Output of a DFT surrogate for materials that may not exist (not calculations)

body-centered cubic Na(111) contact to orthorhombic MgB4(101) by ML-r2SCAN+rVV10 with HSE06 band edges (remark: this method failed a lab check) -> electron barrier 0.9 eV
cubic TaC(100) contact to trigonal Si3N4(10-10) by ML-r2SCAN+rVV10 with HSE06 band edges (remark: this method failed a lab check) -> electron barrier 3.9 eV
cubic ScAs(100) contact to tetragonal AlInAs2(100) [zincblende (110)], coincidence cell 2 by ML-r2SCAN+rVV10 with HSE06 band edges (remark: this method failed a lab check) -> electron barrier 0.7 eV
H-phase Ti2AlN(0001) contact to tetragonal CuGaS2(110) by ML-r2SCAN+rVV10 with HSE06 band edges (remark: this method failed a lab check) -> electron barrier 0.6 eV
hexagonal Tc(0001) contact to hexagonal AlN(10-10), coincidence cell 2 by ML-r2SCAN+rVV10 with HSE06 band edges (remark: this method failed a lab check) -> electron barrier 2.9 eV
P6/mmm ThIr5(0001) on P-3m1 SrZn2As2(10-11) by ML-r2SCAN+rVV10 with HSE06 band edges (remark: this method failed a lab check) -> electron barrier 0.6 eV
body-centered cubic Mo(110) contact to orthorhombic Ca2SnO4(010) by ML-r2SCAN+rVV10 with HSE06 band edges (remark: this method failed a lab check) -> electron barrier 0.7 eV
tetragonal Nb3B2(100) contact to trigonal BaMg2Sb2(0001) by ML-r2SCAN+rVV10 with HSE06 band edges (remark: this method failed a lab check) -> electron barrier 0.3 eV